These calculated values have been blurred a little, so none is exact.

Approximate r2SCAN+rVV10 with HSE06 band edges conduction band offset Ec(top layer) − Ec(bottom layer) for monolayer PtSeTe stacked on monolayer MoxW1−xSe2 (x = 0.5): about -0.07 eV.
The approximate HSE06 prediction for the pairing energy (neutral defects, positive if bound) of the N_O–Hf_Al complex in θ-alumina (#12) is about 4.00 eV.
Property: metastable (1+/2+) defect level above the top of the valence band; system: the In_Zn–Cl_Se complex in ZnSe (zinc selenide); approximate HSE06 value: 1.63 eV.
[approximate r²SCAN] The segregation energy E_seg from the Si0.75Ge0.25 interior for an interstitial hydrogen impurity at the film-substrate interface of Si0.75Ge0.25 on Si(110) (sheet concentration of 1.19×10¹⁴ atoms/cm²) (remark: the alloy is an ordered stand-in) is -0.06 eV.
The approximate PBE0 number for the (2-/1-) defect level above the top of the valence band of the Si_Hf–Sc_Hf complex in HfZrO4 (HZO) (#7, ordered mixed crystal) (remark: some electrons of Sc_Hf–Si_Hf(-2) may be the host's own) is about 4.95 eV.
In this work, the metastable (1-/0) defect level below the bottom of the conduction band for Si on Hf's site next to Sr on Hf's site in monoclinic HfO2 (P21/c) (remark: the host may rearrange around Si_Hf–Sr_Hf(0)) at the approximate HSE06 level is about 3.78 eV.
Approximate r2SCAN+rVV10 with HSE06 band edges | R-3c LaAlO3(11-20) on F-43m CdSe(110) | conduction band offset Ec(film) − Ec(substrate) | about 2.18 eV
Question: For Vac_W-mediated Ru_W diffusion in W (tungsten), what is the solute-vacancy binding energy (positive = attractive) in approximate r²SCAN? Answer: 0.52 eV.
Turning to migration of the argon interstitial in rutile tin dioxide (q=0), the approximate r²SCAN Em along [0 0 1] amounts to 0.09 eV.
Turning to P63mc BeO(0001)A on R3m MoS2(0001), the approximate r2SCAN+rVV10 with HSE06 band edges conduction band offset Ec(film) − Ec(substrate) amounts to 6.4 eV.
